Formula & Functional & Remark & Gate electrode EWF [eV] \\
\hline
Sc$_3$Ti on top of HfSiO$_4$ & ML-DFT (r2SCAN) & a learned potential made the glass; this method failed a lab check & 3.73 \\